Machine-learning estimates, not calculations

[ML-estimated r2SCAN+rVV10] Cmcm ZrGe2(021) on Pm-3m LaMg(110): work of separation = 2.54 J/m²
[ML-estimated r2SCAN+rVV10] ThGe (100) on ZrOS (100) (remark: this method failed a lab check: work of separation): work of separation = 1.41 J/m²